Machine-learning estimates, not calculations

At the ML-predicted HSE06 level, a Li dopant on a Hf site adjacent to a Ba dopant on a Hf site (Li_Hf–Ba_Hf) in monoclinic HfO2 [No. 14] shows an E_bind (> 0 is attractive) for (Ba_Hf-Li_Hf)^5- from Ba_Hf^2- + Li_Hf^3- of -0.52 eV.